Surrogate-model predictions

ferroelectric orthorhombic HfO2, C substituting for O complexed with Be substituting for Hf by surrogate HSE06 hybrid DFT (remark: shallow levels aren't counted) -> transition level ε(0/+2) measured from the VBM 3.69 eV
wurtzite GaN (P63mc, #186), Na at an interstitial site complexed with Ga on the N site by surrogate HSE06 hybrid DFT (remark: shallow levels aren't counted) -> transition level ε(0/+1) measured from the VBM 1.98 eV
baddeleyite (ZrO2), O vacancy complexed with Fe substituting for Zr by estimated HSE06 hybrid DFT (remark: shallow levels aren't counted) -> transition level ε(+2/+3) measured from the VBM 0.33 eV
4H-SiC (P63mc), As on Si's site next to interstitial Cl by ML-estimated HSE06 hybrid DFT (remark: shallow levels aren't counted) -> transition level ε(0/+2) measured from the VBM 1.89 eV
wurtzite AlN (P63mc), As on Al's site next to Hf on Al's site by ML-estimated HSE06 hybrid DFT (remark: shallow levels aren't counted) -> transition level ε(−2/−1) measured from the VBM 5.25 eV
beta-Ga2O3, O on the Ga site complexed with Nb substituting for Ga by ML-HSE06 hybrid DFT (remark: shallow levels aren't counted) -> acceptor ionization energy (−1/0) 3.34 eV